Surrogate-model predictions for real and hypothetical materials (not first-principles results)

Crystal & Symmetry & System & Theory & Wigner coherence term as a percentage of total κ_L \\
\hline
Nb7Li3Na2S14 & Cm, #8 & at T = 300 K & ML-DFT-r2SCAN & 6.0 \\
Rh8Ag7NaS16 & P2_1, #4 & at T = 300 K & ML-DFT-r2SCAN & 12.9 \\
Ga3In2Al10As15 & P-1, #2 & at T = 300 K & ML-r²SCAN+rVV10 & 1.4 \\
CrV2Rb2S4 & R3m & at 300 K & ML-r²SCAN+rVV10 & 5.8 \\
UNaO3Br & P2_1/m, #11 & at T = 300 K & ML-DFT-r2SCAN & 17.8 \\
Sc2Li3Rb3F12 & Ia-3d, #230 & at T = 300 K & ML-DFT-r2SCAN & 37.0 \\
Zn2Ca2SrBaTe6 & Pnma, #62 & at T = 300 K & ML-DFT-r2SCAN & 19.6 \\
AgCd2AlS4 & I-4 & at 300 K & ML-r²SCAN+rVV10 & 5.9 \\
Al2GaAs3 & Cc, #9 & at T = 300 K & ML-r²SCAN+rVV10 & 0.4 \\
Cu2MnSiTe4 & I-42m & at 300 K & ML-r²SCAN+rVV10 & 1.4 \\
lenaite (FeAgS2) & - & at T = 300 K & ML-DFT-r2SCAN & 10.3 \\
Ni2RbSe3 & R-3m, #166 & at T = 300 K & ML-DFT-r2SCAN & 4.7 \\
TiMgK2Se4 & Fddd, #70 & at T = 300 K & ML-r²SCAN+rVV10 & 30.2 \\
VTiO4 & Pc, #7 & at T = 300 K & ML-r²SCAN+U & 8.5 \\
Sm4Ge3S12 & R3c, #161 & at T = 300 K & ML-DFT-r2SCAN & 48.8 \\
BaMg2Sb2 & Pnma & at 300 K & ML-r²SCAN+rVV10 & 6.5 \\
NaSb & P1, #1 & at T = 300 K & ML-r²SCAN+rVV10 & 19.7 \\
Ca2ZnP2 & P21/c & at 300 K & ML-r²SCAN+rVV10 & 10.8 \\
SiCr2SeS3 & Imm2, #44 & at T = 300 K & ML-DFT-r2SCAN & 1.4 \\
Ga3Ca5O12Cl & P6_3, #173 & at T = 300 K & ML-r²SCAN+U & 46.9 \\
La2ScAs3 & Cc, #9 & at T = 300 K & ML-r²SCAN+rVV10 & 5.2 \\
ZnCa2As2 & Pbca, #61 & at T = 300 K & ML-DFT-r2SCAN & 13.9 \\
Mg7Mn7V4Rh2O22 & P-1 & at 300 K & ML-r²SCAN+U & 7.1 \\
BiZnBa2P & P2_1/m, #11 & at T = 300 K & ML-r²SCAN+rVV10 & 4.0 \\
SnBeCs2Te4 & Fddd, #70 & at T = 300 K & ML-r²SCAN+rVV10 & 16.6 \\
ordered Bi2Te1.5S1.5 & R3m, #160 & at T = 300 K & ML-r²SCAN+rVV10 & 10.9 \\
In4GeAs2Te & I-42m, #121 & at T = 300 K & ML-r²SCAN+rVV10 & 1.3 \\
AuIn3Sr2N12 & P2_1/m, #11 & at T = 300 K & ML-DFT-r2SCAN & 17.2 \\
Ga2In2Zn2SeS7 & C2/m, #12 & at T = 300 K & ML-r²SCAN+rVV10 & 3.3 \\
ScNaO2 & R-3m, #166 & at T = 300 K & ML-DFT-r2SCAN & 2.0 \\
Rh2S3 & R-3, #148 & at T = 300 K & ML-DFT-r2SCAN & 0.9 \\
SrBa2O3 & Immm, #71 & at T = 300 K & ML-DFT-r2SCAN & 12.6 \\